Estimated by a model fitted to DFT

NiMnSb(100) with a FePd(101) overlayer
functional: estimated r2SCAN+rVV10
work of separation per unit area: 3.09 J/m2

CaPtO3(110) with a NbRuSb(110) overlayer
functional: estimated r2SCAN+rVV10
work of separation per unit area: 3.45 J/m2